Estimates, from a fitted model

Table. ML-estimated static dielectric constant.
Hf3TiO8 | 26.1
SmSiAsO6 | 11.6
GdTiNbO6 | 31.4
Tm2MnNiO6 (P2_1/c, No. 14) | 16.6
KNa6TaO6 | 10.2
Br4Os | 5.8
Ce2MnFeSiO8 | 16.2
CaSmGa3O7 | 12.0